compound, space group, method, static ε_r
NaVB2O6, "I-4c2, tetragonal", ML-r2SCAN and HSE06, 6.5
Mn(H2TeO4)2(HTeO4)2, "P2_1/c, monoclinic", ML-r2SCAN+U+rVV10 and HSE06, 9
ScAs3S6, "P6_3, hexagonal", ML-r2SCAN and r2SCAN+rVV10, 13
KBaBO3, "P2_1/c, monoclinic", ML-DFT-r2SCAN, 10
FeInO3, P63/mmc, ML-r2SCAN+U and HSE06, 15
ScO(OH), Cmc21, ML-DFT-r2SCAN, 12
Pb3TaF11, P-4, ML-DFT-r2SCAN, 28
PbZn(BO3)2, C2/c, ML-DFT-r2SCAN, 13
Sr2InRh3O8, "R3m, rhombohedral", ML-DFT-r2SCAN, 13
Rb2PO3Br, "P-1, triclinic", ML-DFT-r2SCAN, 5.7
Ag6TaVSe8, "P-4m2, tetragonal", ML-DFT-HSE06, 5.5
NiZrTe, "F-43m, cubic", ML-DFT-r2SCAN, 30